None of the values below was calculated or measured; each is a machine-learned estimate of what the named method would yield. Some random noise has been added.

The surrogate HSE06 value of the binding energy (energy released when two neutral defects form a neutral pair) for the first-neighbour pair formed by a single Ba atom replacing W and an extra Ta atom on the monolayer in monolayer WS2 is 7.5 eV.
The surrogate HSE06 prediction for the pair binding strength (energy by which the neutral pair lies below its separate neutral constituents) of the nearest-neighbour pair of Fe occupying one Si site and Ta at an interstitial site in SiC (P63mc) is about 4.69 eV.
For reference, the surrogate HSE06 defect-defect binding energy for Sc at an interstitial site in the first coordination shell of one Se atom in place of a host O atom in monoclinic HfO2 (remark: all defects neutral) is 0.0 eV.
Applied to P on the Se sublattice with Pd at a site normally held by Mo as its nearest neighbour in monolayer MoSe2, surrogate HSE06 gives the association energy (energy released on pairing, with all species neutral) as about 1.00 eV.
Within the surrogate HSE06 approximation, the pair dissociation energy (energy needed to split the neutral pair into isolated neutral defects) for cubic BN containing an extra Na atom between lattice sites and a single Ti interstitial as nearest neighbours takes the value about 3.25 eV.
For a system consisting of the Co interstitial and a single C atom replacing N in adjacent positions in the wurtzite AlN lattice, the surrogate HSE06 defect-pair binding energy (all species neutral, positive for attraction) is 4.9 eV.
The table lists the surrogate HSE06 complex binding energy (sum of the two neutral formation energies minus that of the neutral pair) for the nearest-neighbour pair of an extra Au atom between lattice sites and C at a site normally held by Sb in zinc-blende GaSb as 0.5 eV.
Entry for a pair of adjacent defects in cuprite Cu2O comprising Ba on the Cu sublattice and the Li-on-Cu substitution: surrogate HSE06 pairing energy (isolated neutral defects minus neutral pair, positive if bound) = about 1.3 eV.
